Estimates, from a fitted model

Columns: ML-estimated energy gap [eV]; ML-estimated low-frequency dielectric constant; ML-estimated bulk modulus [GPa]; ML-estimated Debye temperature [K]
Cd3Se3S10 is 2.3 12 30.8 220
Ag5SbI8 is 1.9 12 17.5 110
MnRh1.92Cr0.08O4 is 1.9 11 189 390
Hg0.95Mg0.05Se is 0.56 25 53 140
Cs2SnI4.3Br1.7 is 1.4 8 10.4 100
Ce3CO8 is 3.2 19 159 400
Sr0.8Ba0.2O is 4.9 19 88 380
VNaK2Cl6 is 2.6 6.4 21.3 230
Zn0.95Ca0.05Cd5O6 is 2.6 19 149 350
Ga0.2Bi1.8Se3 is 0.66 75 42.1 170
Fe3Mg7F20 is 5.1 5.9 101 570
CuTlScS3 is 1.3 31 52 250
Tl0.89In0.8Sn0.11Se2 is 1.7 26 24.3 150
Cu2ZnGe0.4Si0.6Se4 is 1.7 11 71 270
RbCrAg2O4 is 1.5 9 47.0 210
POs0.99Tm0.01S is 1.4 20 192 490